Estimated by a model fitted to DFT

Within ML-HSE06, Fe on Hf's site next to La on Hf's site in HfO2 (Pca21) (remark: shallow levels aren't counted) is found to have an E(+1/0) - E_VBM of 0.75 eV.
Si on Al's site next to interstitial C in α-Al2O3 (R-3c) was studied in ML-HSE06 (remark: shallow levels aren't counted), where its E(-1/-2) - E_VBM equals 6.78 eV.